Wherever a method is named below, the value is a machine-learned estimate of what it would give, not a calculation or measurement. Some random noise has been added.

Density functional theory with ML-HSE06 puts the pairing energy (isolated neutral defects minus neutral pair, positive if bound) for the first-neighbour pair formed by one Na atom in an interstitial position and the Zn interstitial in WSe2 (P63/mmc) at 0.88 eV.
Next is the nearest-neighbour pair of substitutional Sr on the Al site and Cd at a site normally held by Al in θ-Al2O3 (remark: all defects neutral), where ML-HSE06 puts the pairwise binding energy at 0.0 eV.
The ML-HSE06 neutral complex binding energy for Na substituting for Si adjacent to the Ga_Si substitutional defect in Si is 1.2 eV.
As for the 1NN complex of Zn at an interstitial site with Ta substituting for Si in SiGe, the neutral binding energy (referenced to the two isolated neutral defects, positive if pairing is favoured) with ML-HSE06 comes out at 3.0 eV.
Checked the ML-HSE06 neutral-interstitial binding energy for the As3V complex in Ge after capturing the S_i defect and got 1.3 eV.
